Learned estimates of DFT results for possibly hypothetical materials (not calculations).

With ML-DFT-r2SCAN, we obtain for Ta3Nb5Zn5Ir5Rh2 (space group P21/m) an interband imaginary permittivity ε″ at 1.5 eV of 31.0.
Calculations on IrMg₂Nb (space group #216) with ML-DFT-r2SCAN yield an elastic stiffness constant C11 of 195 GPa.
Calculations on BeMgP₄Si₂ (space group #82) with ML-r2SCAN+rVV10 shifted to the HSE06 gap yield a refractive index in the long-wavelength limit of 2.87.
Calculations on nickel subselenide (Ni₃Se₂) (space group #11) with ML-DFT-r2SCAN yield a Young's modulus of 112 GPa.
With ML-DFT-r2SCAN, we obtain for Ag6Pd5Ga (space group Immm) a real part of the dielectric function at 633 nm of -8.6.
With ML-r2SCAN+U, we obtain for Hf₃Ho₈Mn₄O₂₄Ti (space group #2) (remark: 4f moments left out) a ferromagnetic stabilization energy relative to the lowest competing magnetic order of -6 meV per magnetic atom.
Calculations on Ba2ZnGe2O7 (space group P-421m) with ML-r2SCAN shifted to the HSE06 gap yield a refractive index in the long-wavelength limit of 1.74.
Calculations on Al₂Mg₂Se₅ (space group #164) with ML-rev-vdW-DF2 yield a predicted direct band gap of 1.30 eV.
With ML-r2SCAN+rVV10, we obtain for Ia-3 In2O3(100) on I4mm BaSrTi2O6(110) [perovskite (100)] a shortest interatomic distance across the interface of 1.88 Å.
Calculations on CoNi₂Rh (space group #139) with ML-DFT-r2SCAN yield a magnon bandwidth of 493 meV.
Calculations on InPt₄Sb₃Y₂ (space group #115) with ML-DFT-r2SCAN yield an interband imaginary permittivity ε″ at 1 eV of 20.4.
With ML-r2SCAN+U, we obtain for Cr₃MnO₂₀P₅Se (space group #6) a ΔE to next VB (same spin) of 0.146 eV.
Calculations on Gd₂Mn₇Ni₉O₁₉ (space group #1) (temperature: 300 K) with ML-r2SCAN+U yield a phonon thermal conductivity (κ_ph) of 5.1 W/m·K.
With ML-DFT-r2SCAN, we obtain for MoTiO4(SeO4) (space group P1) an electron effective mass for density of states calculations of 4.8 m₀.
Calculations on Mg2Zn3SiGe4 (space group P-4m2) with ML-DFT-r2SCAN yield an interband imaginary permittivity ε″ at 3 eV of 24.1.
With ML-DFT-r2SCAN, we obtain for CORe₄ (space group #187) a Young's modulus of 533 GPa.
With ML-r2SCAN+rVV10 shifted to the HSE06 gap, we obtain for Ga2PoSe4 (space group I4/m) a refractive index in the long-wavelength limit of 2.91.
Calculations on Sc4ZnTe24Ir11 (space group Fd-3m) with ML-DFT-r2SCAN yield a speed of sound (transverse waves) of 1.84 km s⁻¹.
Calculations on CoHO₂ (space group #1) with ML-r2SCANh yield a predicted direct band gap of 2.63 eV.
Calculations on Au₄LaZn (space group #216) with ML-DFT-r2SCAN yield an inverse volume compressibility of 110 GPa.
Calculations on Ag₂CuSc (space group #119) with ML-DFT-r2SCAN yield a B/G ratio of 3.36.
With ML-r2SCAN+rVV10, we obtain for niobium iridium tetratelluride (NbIrTe₄) (space group #31) a predicted energy gap including spin-orbit interaction of 0.00 eV.
Calculations on Au₄BaRh₅ (space group #123) with ML-DFT-r2SCAN yield an electrical resistivity times electron MFP of 12.8 ×10⁻¹⁶ Ω m².
Calculations on AlMgPd₅ (space group #123) with ML-DFT-r2SCAN yield an interband imaginary permittivity ε″ at 2 eV of 18.1.
With ML-DFT-r2SCAN, we obtain for Ga₂P₄SnZn (space group #121) a cohesive energy E_c including the spin-orbit interaction of 3.39 eV atom⁻¹.
With ML-DFT-r2SCAN, we obtain for Li₄MoO₄ (space group #63) an E_ZPE of 75 meV/atom.
Calculations on Y3CMg2 (space group Pmm2) with ML-DFT-r2SCAN yield an interband imaginary permittivity ε″ at 2 eV of 12.8.
With ML-r2SCAN + spin-orbit coupling, we obtain for ClI₄N₅Zn₁₀ (space group #166) a r2SCAN+SOC band gap of 1.48 eV.
Calculations on BaFe(O2)F5 (space group Imma) with ML-r2SCAN+U yield an electron effective mass along [001] of 31 m₀.
With ML-r2SCAN+rVV10, we obtain for Ag₂KPo₂Rb (space group #164) a V/N of 34.5 Å³/atom.
With ML-DFT-r2SCAN, we obtain for Gd₇Ge₆LaO₂₄ (space group #146) a total magnetic moment per atom of 0.057 μ_B/atom.
With ML-r2SCAN+U, we obtain for AgNiAlF6 (space group P-1) a separation between the lowest conduction band and the next one of the same spin of 0.81 eV.